Machine-learning estimates, not calculations

Formula  Space group  System  Theory  Remark  Result
hexagonal boron nitride  -  pair made of an iron dopant on a boron site and a tungsten dopant on a boron site (FeB–WB)  ML-HSE06 hybrid DFT  -  E_bind ((Fe_B-W_B)• from Fe_B× + W_B•, positive if bound) 1.05 eV
wurtzite aluminium nitride  P6₃mc  pair made of a lithium dopant on an aluminum site and lithium in an interstitial position (Li_Al–Liᵢ)  ML-predicted HSE06 hybrid DFT  shallow levels aren't counted  donor level (+/0) above E_v 0.58 eV
zinc blende indium monophosphide  F4̄3m  pair made of an antimony dopant on an indium site and the indium vacancy (SbIn–VIn)  ML-estimated HSE06 hybrid DFT  -  E_bind ((Sb_In-V_In)× from Sb_In•• + V_In′′, positive if bound) 1.39 eV
zircon-type hafnium(IV) silicate  -  pair made of a germanium dopant on a hafnium site and a phosphorus dopant on a silicon site (GeHf–PSi)  estimated HSE06 hybrid DFT  -  E_bind (neutral pair from neutral constituents, positive if bound) 2.12 eV
4H-carborundum  -  pair made of a titanium dopant on a silicon site and iron in an interstitial position (Ti_Si–Feᵢ)  surrogate HSE06 hybrid DFT  -  E_bind ((Ti_Si-Feᵢ)• from Ti_Si× + Feᵢ•, positive if bound) 0.53 eV
CuAu-type In₀.₅Ga₀.₅As  -  pair made of an antimony dopant on a gallium site and a zirconium dopant on a gallium site (SbGa–ZrGa), ordered alloy  surrogate HSE06 hybrid DFT  -  E_bind ((Sb_Ga-Zr_Ga)• from Sb_Ga•• + Zr_Ga• + 2 e⁻, positive if bound) -0.32 eV
β-trisilicon tetranitride  -  pair made of a silver dopant on a silicon site and a hafnium dopant on a silicon site (AgSi–HfSi)  ML-estimated HSE06 hybrid DFT  -  E_bind (neutral pair from neutral constituents, positive if bound) 0.36 eV
C  Fd-3m  Zr migration by the interstitial mechanism, diamond-cubic, charge +2  surrogate r2SCAN meta-GGA  -  migration barrier 2.81 eV
monoclinic hafnium(IV) oxide  -  pair made of a carbon dopant on a hafnium site and copper in an interstitial position (C_Hf–Cuᵢ)  estimated HSE06 hybrid DFT  shallow levels aren't counted  transition level (4+/3+) above E_v 0.1 eV
wurtzite ZnO  P63mc  Na on Zn's site next to interstitial Cl  ML-estimated HSE06 hybrid DFT  -  E_bind (E_F at the CBM, positive if bound) 0.92 eV
indium gallium zinc oxide  P2/m  pair made of hydrogen in an interstitial position and vanadium in an interstitial position, ordered alloy  ML-predicted HSE06 hybrid DFT  -  E_bind ((Hᵢ-vanadiumᵢ)× from Hᵢ• + vanadiumᵢ× + e⁻, positive if bound) 0.36 eV
rutile tin(IV) oxide  P4₂/mnm  pair made of an indium dopant on a tin site and a phosphorus dopant on an oxygen site (InSn–PO)  estimated HSE06 hybrid DFT  -  E_bind ((In_Sn-P_O)•••• from In_Sn′ + P_O•••••, positive if bound) 2.8 eV